# Properties predicted by machine learning for known or invented materials

Within ML-r2SCAN, the dilute limit of Rh doping in hexagonal Re in P63/mmc, no. 194 is found to have an E_sol relative to the pure solute element of -0.5 eV.